Estimated by a model fitted to DFT

| Compound | Theory | Remark | Work of separation [J/m²] |
|---|---|---|---|
| hexagonal MoP(10-11) on cubic ScPdSb(110) | estimated r²SCAN+rVV10 | this method failed a lab check: work of separation | 2.58 |
| I4/m Nb21S8(100) on P42/nmc Nb4O5(101) | estimated r²SCAN+rVV10 | - | 2.59 |
| tetragonal ZnCN2(110) on tetragonal CaMoO4(101) | estimated r²SCAN+rVV10 | - | 0.97 |
| cubic LiZn(110) on rhombohedral PtCoO2(0001) | estimated r²SCAN+rVV10 | - | 4.74 |
| I4/mmm ZrH2(101) on Pm-3m FeRh(100) | estimated r²SCAN+rVV10 | - | 3.04 |
| tetragonal CoPt(001) on cubic Si(100) | estimated r²SCAN+rVV10 | this method failed a lab check: work of separation | 5.01 |
| hexagonal Pd2Si(10-10) on cubic Rb2TeCl6(111) | estimated r²SCAN+rVV10 | this method failed a lab check: work of separation | 0.49 |
| P63/mmc Co(10-10) on P4/mmm TiAl(110) | estimated r²SCAN+rVV10 | - | 4.17 |
| Ce(001)/C-terminated Ti3AlC(111) | estimated r²SCAN+rVV10 | this method has passed no lab check, and failed one on pairs that react | 3.44 |
| orthorhombic W2C(010) on monoclinic ZnV2O6(001) | estimated r²SCAN+rVV10 | this method failed a lab check: work of separation | 2.39 |
| orthorhombic Cr3C2(101) on cubic VTc(100) | estimated r²SCAN+rVV10 | - | 5.33 |
| cubic YMg(111) on rhombohedral Y2C(0001) | estimated r²SCAN+rVV10 | - | 1.59 |
| orthorhombic Y4C5(010) on cubic Ti3AlN(110) | estimated r²SCAN+rVV10 | - | 3.8 |
| cubic PrHg(110) on cubic ScPd3(110) | estimated r²SCAN+rVV10 | - | 3.18 |
| cubic Ir(100) on cubic NdMg2(110) | estimated r²SCAN+rVV10 | - | 4.27 |
| cubic Nb(100) on hexagonal CdS(11-20) | estimated r²SCAN+rVV10 | this method failed a lab check: work of separation | 2.21 |